Estimates, from a fitted model

compound | ML-estimated volume per atom [Å³]
Pt<sub>0.17</sub>Nb<sub>0.95</sub>Er<sub>0.05</sub>Se<sub>2</sub> 21.1
Na<sub>2</sub>H<sub>2</sub>SO<sub>5</sub> 11.37
Cd<sub>6</sub>Al<sub>2</sub>SnSe<sub>11</sub> 26.7
cerium cobalt phosphide (CeCo₈P₅) 12.20
BaPdO2 17.29
Na<sub>6</sub>Co<sub>2</sub>O<sub>5</sub> 14.43
Pr<sub>3</sub>Si<sub>2</sub>Br<sub>3</sub>O<sub>7</sub> 17.08
LiH<sub>2</sub>FeSe<sub>2</sub>O<sub>9</sub> 11.46
LiNdTe<sub>2</sub>H<sub>2</sub>O<sub>9</sub> 11.65
LiSb<sub>2</sub>F<sub>12</sub> 13.40
Rb<sub>0.97</sub>K<sub>0.03</sub>AuC<sub>2</sub> 26.2
NiWBr5 (space group C2/c) 27.3
CoP<sub>2</sub>H<sub>8</sub>GeNa<sub>2</sub>O<sub>5</sub> 11.04
H3C3PBr2O 16.28
K2SbAs2F15 15.38
TlHoO3 14.29
Sr2SiSe4 28.0
Nd<sub>4</sub>Sb<sub>4</sub>V<sub>3</sub>O<sub>16</sub> 14.37
YbSnPd 21.5
NiAg<sub>2</sub>Ge<sub>3</sub>O<sub>8</sub> 12.12
F<sub>3</sub>H<sub>3</sub>IrTe 13.38
LuMn<sub>6</sub>Sb<sub>6</sub> 20.9
TlPH<sub>10</sub>Se<sub>2</sub>O<sub>4</sub>F<sub>6</sub> 12.28
K₂YMn₂GaSb₄ 29.0
H13C6OCl2 (space group P212121) 9.78
triclinic PrAg₅AsCO₇ (space group P1̄, triclinic) 14.38
Gd<sub>9</sub>NiSb<sub>3</sub>As<sub>2</sub>O<sub>13</sub> 16.83
Na<sub>0.22</sub>K<sub>0.78</sub>VO<sub>3</sub> 15.80
DyGaPd<sub>4</sub> 16.53
Eu<sub>2</sub>W<sub>4</sub>O<sub>11</sub> 12.95
ScH<sub>16</sub>Au<sub>2</sub>C<sub>8</sub>N<sub>8</sub> 11.14
K<sub>2</sub>Al<sub>2</sub>P<sub>3</sub> 24.7